Estimates from a network trained on simulations for possibly hypothetical materials:

* BeNi7Sb4As12 (#156): ML-r²SCAN+rVV10 shear elastic modulus 46 GPa